ML estimates (not first-principles results):

ML-DFT-r2SCAN run on Cu2 Ho1 In1 [Fm-3m] finished: room-temperature resistivity = 15.3 μΩ·cm
ML-r2SCAN with HSE06's shift run on amorphous Co51Si25Zr24 oxide (remark: a learned potential made the glass; this method failed a lab check) finished: predicted Tauc bandgap Eg = 4.31 eV
ML-DFT-r2SCAN run on Cu1 Ni1 Se4 [P2_1/c] finished: room-temperature resistivity = 61 μΩ·cm
ML-DFT-HSE06 run on B3 O13 Sb1 Ti3 [P4_2] finished: electronic dielectric constant = 4.44
ML-r2SCAN+rVV10 run on Al(111) on SiO2(111) (α-cristobalite structure) (remark: this method failed a lab check) finished: work of separation (WoS) = 0.58 J/m^2
ML-HSE06+SOC run on ZnxCd1−xSe (x = 0.6875)/ZnxMg1−xSe (x = 0.8125) heterostructure, (001) orientation, at the in-plane lattice constant of InP (remark: this method failed a lab check) finished: Ec(Zn0.8125Mg0.1875Se) - Ec(Zn0.6875Cd0.3125Se) = 0.33 eV
ML-DFT-r2SCAN run on amorphous SiO2–HfO2 dielectric stack incorporating a layer of P–Yb–O with cation fractions of 50% P and 50% Yb (remark: a learned potential made the glass; this method failed a lab check; the HfO2 is largely crystalline) finished: threshold-voltage change (ΔVTH) = -0.230 V
an ML model of the study of adsorption in HSE06 (starting from r2SCAN's structures) run on (110)-oriented Mg14 Sb1 Zn1 surface [Amm2] finished: adsorption energy E_ads of OH calculated with the HSE06 hybrid functional = -1.58 eV